KNbO3/K0.5Ag0.5Ta0.75Sb0.25O3 heterojunction, strained to AgTaO3 (001) / an ML model of a dielectric-dependent hybrid + SOC (remark: this method failed a lab check) / valence band offset ΔEv (positive if lower in K0.5Ag0.5Ta0.75Sb0.25O3) 0.02 eV
Zn2PN3 in Cmce, Zn_P–P_Zn double antisite, charge: 0 / ML-r2SCAN / energy cost of swapping two nearby atoms 4.33 eV
Pm-3m YbHg(100) on F-43m InP(110) / ML-r2SCAN+rVV10 (remark: this method failed a lab check) / work of interfacial separation 1.96 J/m^2
FrAg2CuSe2 in C2 / ML-r2SCAN+rVV10 / G 7.1 GPa
Y2CuGePt3W3 in I4/mmm / ML-r2SCAN+rVV10 / formation energy -0.52 eV per atom
Rh6ZnAl5(001) in Pmmm / ML-r2SCAN / surface energy σ 2.16 J/m^2
ordered Hg0.5Cd0.5S(010) in Pmc2_1, from the bulk band edges / ML-HSE06 / ionization energy 6.39 eV
amorphous Si60Zr24Al8Ca8 oxynitride with 64% N / ML-r2SCAN (remark: a learned potential made the glass) / εs 12.6